Estimates from a network trained on simulations for possibly hypothetical materials (not first-principles results).

Li<sub>3</sub>Pr<sub>2</sub>(YO<sub>3</sub>)<sub>3</sub> [Amm2] by ML-r2SCAN shifted to the HSE06 gap → double refraction for 589 nm light 0.035